These calculated values have been blurred a little, so none is exact

Crystal & Case & Functional & Energy barrier for migration along [0 0 1] [eV] \\
\hline
polar orthorhombic hafnium oxide & carbon interstitial migration, charge state -2 & approximate DFT-r2SCAN & 1.28 \\